Machine-learning estimates, not calculations

We ran surrogate r2SCAN+rVV10 on the cubic TiN (100)/tetragonal FeF2 (001) interface (remark: this method failed a lab check: work of separation) and found that its work of separation W_sep is 1.49 J/m².
When the orthorhombic Ru2Si (010)/rhombohedral BiAlO3 (11-20) interface is calculated with surrogate r2SCAN+rVV10 (remark: this method failed a lab check: work of separation), the work of separation W_sep is 2.39 J/m².
When the tetragonal ZrH2 (101)/orthorhombic SrBi2Ta2O9 (100) interface is calculated with surrogate r2SCAN+rVV10 (remark: this method failed a lab check: work of separation), the work of separation W_sep is 2.25 J/m².
We ran surrogate r2SCAN+rVV10 on C2/c Pd5B2(100) on Fm-3m Au(110) and found that its work of separation W_sep is 2.69 J/m².